Estimates for ideal, clean interfaces

We ran surrogate r²SCAN+rVV10 on tetragonal CuInS2 (110) grown on rhombohedral Sr2NBr (10-14) and found that its W_sep is 0.81 J m⁻².
When hexagonal Ta3AlC2 (0001) grown on α-MoB (001) is calculated with surrogate r²SCAN+rVV10, the W_sep is 5.83 J m⁻².
When rhombohedral TlBiS2 (10-14) grown on cubic HfO2 (110) is calculated with surrogate r²SCAN+rVV10, the W_sep is 0.79 J m⁻².
When CsCl-type YbIn (110) grown on cubic Rb3AuO (110) is calculated with surrogate r²SCAN+rVV10 (remark: this method failed a lab check: work of separation), the W_sep is 0.93 J m⁻².